Rough figures, taken from calculations and perturbed at random.

Turning to La on Zr's site next to Si on Zr's site in monoclinic ZrO2 (P21/c), the approximate HSE binding energy of the complex (La(Zr)′ + Si(Zr)× → (La(Zr)-Si(Zr))′, isolated defects minus complex) amounts to about 0.38 eV.
For reference, the approximate r²SCAN migration energy in the (0 0 1) plane for Zn migration by the vacancy mechanism in AlN (P63mc, wurtzite, on Al's site, paired with a vacancy of Al, charge -4) (remark: The guest and the vacancy have formal charges of one sign, so they may repel, and be kept together only by the definition) is 2.45 eV.
In approximate r2SCAN+rVV10 with HSE06 band edges, the conduction band offset of SrHCl with respect to Si₃Ge associated with a SrHCl(001) [P4/nmm]/Si₃Ge(210) [P4̄m2] [diamond structure (310)] stack is about 1.75 eV.
Density functional theory with approximate HSE puts the binding energy of the complex (Fermi level at the host's own trapped hole's level, isolated defects minus complex) for a complex of fluorine on the oxygen site and an interstitial hydrogen atom in monoclinic Ga₂O₃ at about -0.74 eV.
Note on the 2D heterostructure BN/SnSe₂: conduction band offset of BN with respect to SnSe₂ with approximate r2SCAN+rVV10 with HSE06 band edges is 3.9 eV.
Within the approximate HSE approximation, the relative energy when substituting for Ge in the bulk-like region of Ge (main interface site = 0) for Sn substituting for Ge or Si at the Ge/Si(110) heterointerface (areal density 1.59 × 10¹⁴ cm⁻²) takes the value 0.1 eV.
For Ca on Al's site next to a vacancy of O in alpha-Al2O3 (R-3c), the lowest calculated energy vs. the NN pair (charge +1, separation 3.22 Å) at the approximate r²SCAN level of theory is about 1.3 eV.
The binding energy of the complex (neutral defects, isolated defects minus complex) that approximate HSE assigns to Sr on Hf's site next to Ti on Hf's site in HfZrO4 (Pc, an ordered alloy) (remark: the host may rearrange around Sr_Hf–Ti_Hf(0)) is about 0.63 eV.
With approximate HSE, the binding energy of the complex (neutral defects, isolated defects minus complex) for Sb on Si's site next to interstitial F in zinc-blende SiGe (F-43m, an ordered alloy) (remark: F_i can rearrange into a lower defect) is 1.63 eV.
The approximate HSE data give the binding energy of the complex (E_F at the VBM, isolated defects minus complex) for a complex of magnesium on the aluminum site and magnesium on the aluminum site in wurtzite AlN (#186) as about 0.61 eV.
